Estimates, from a fitted model

Columns: ML-estimated point of fusion [K]; ML-estimated formation enthalpy per atom [eV/atom]
K3Hf6C3S3N11 = 1601 -1.24
Cr3.53Pt0.47 = 1905 0.00
RbTaSe5 = 911 -0.77
La0.2Ce0.8O1.975 = 2694 -3.79
TlCoBr3 (Pnma, orthorhombic) = 687 -0.82
Na2Ta3P5 = 1644 -0.82
HoCr2 = 1594 0.05
KCaCl3 = 968 -2.60
SrZn4 = 930 -0.22
Sr2P = 1506 -1.00
RbSH = 591 -0.90
YZr = 1683 -0.08
Ag1.08Cu0.72Se = 1070 -0.16
K3LaCl6 (Fm-3m, cubic) = 971 -2.42
GdSeBr = 1472 -2.13
Tl2Zn = 459 0.04
CoCu = 1378 0.07
RbLuBr4 = 975 -2.12
KSnI3 (Pnma, orthorhombic) = 613 -0.96
K2Se5 = 623 -0.63
Ni3Ga2S2 (R-3m, rhombohedral) = 1092 -0.56
HC4 = 1030 0.09
Ga4W5 = 1798 -0.03
CoBr3 (P63/m, hexagonal) = 488 -0.59